Machine-learning estimates, not calculations

With ML-HSE06, we obtain for a complex of F at the O position and Fe at an interstitial site (F_O–Fe_i) in anatase O2Ti (remark: shallow levels aren't counted) a transition level (4+/3+) above Ev of 1.49 eV.
Calculations on F migration by the vacancy mechanism in W (space group Im-3m) (bcc, on W's site, paired with a vacancy of W) with ML-r2SCAN yield a migration barrier of 1.6 eV.
Calculations on a complex of Mo on a lattice site and O on a lattice site (MoSi–OSi) in diamond cubic Si with estimated HSE06 yield an Eb ((Mo_Si–O_Si)^- formed from Mo_Si^0 + O_Si^-, positive if bound) of 2.04 eV.
Calculations on interstitial Co diffusion in ordered zincblende As2GaIn (doubly positive) with ML-estimated HSE06 yield a migration barrier of 0.55 eV.
With surrogate HSE06, we obtain for a complex of Ge at the Si position and Cu at an interstitial site (Ge_Si–Cu_i) in 4H-CSi (remark: shallow levels aren't counted) a transition level (+/−) above Ev of 2.7 eV.
With ML-predicted HSE06, we obtain for interstitial Ga diffusion in zincblende SZn (singly positive) a migration barrier of 0.99 eV.
Calculations on interstitial Fe next to interstitial H in α-quartz SiO2 (space group P3221) with estimated HSE06 (remark: shallow levels aren't counted) yield an acceptor level (0/−) below Ec of 1.98 eV.
With surrogate HSE06, we obtain for a complex of C at an interstitial site and F at an interstitial site (C_i–F_i) in rutile O2Sn an Eb ((C_i–F_i)^+ formed from C_i^2+ + F_i^-, positive if bound) of 1.48 eV.
Calculations on interstitial Sb diffusion in diamond-cubic C (singly positive) with estimated r2SCAN yield a migration barrier of 5.78 eV.
Calculations on a complex of N at the O position and S at the O position (NO–SO) in zincite (OZn) with estimated HSE06 yield an Eb ((N_O–S_O)^- formed from N_O^- + S_O^0, positive if bound) of -0.02 eV.
With estimated HSE06, we obtain for a complex of In at the Ga position and Cl at an interstitial site (In_Ga–Cl_i) in wurtzite GaN an Eb (EF at the VBM, positive if bound) of 0.03 eV.
With surrogate HSE06, we obtain for a complex of C at the N position and Y at the B position (CN–YB) in c-BN an Eb ((C_N–Y_B)^+ formed from C_N^0 + Y_B^+, positive if bound) of 1.64 eV.
Calculations on Ge on Ti's site next to P on Ti's site in tetragonal SrTiO3 (space group I4/mcm) with estimated HSE06 (remark: shallow levels aren't counted) yield a transition level (+/−) above Ev of 3.31 eV.
With surrogate HSE06, we obtain for a complex of Fe at an interstitial site and O at an interstitial site (Fe_i–O_i) in diamond-cubic Ge (space group Fd-3m) an Eb ((Fe_i–O_i)^0 formed from Fe_i^0 + O_i^0, positive if bound) of 0.4 eV.
Calculations on Co migration by the interstitial mechanism in ZrO2 (space group P21/c) (monoclinic, charge 0) with surrogate HSE06 yield a migration barrier of 2.04 eV.
With surrogate r2SCAN, we obtain for Te migration by the interstitial mechanism in In2O3 (space group Ia-3) (bixbyite, charge +6) a migration barrier of 2.19 eV.